Surrogate-model predictions

rhombohedral Y2C (0001)/cubic Laves phase YRh2 (100) interface
functional: ML-predicted r2SCAN+rVV10
work of separation: 2.84 J/m²

B2 TbZn (110)/rhombohedral AlF3 (11-20) interface
functional: ML-predicted r2SCAN+rVV10
remark: this method failed a lab check: work of separation
work of separation: 1.29 J/m²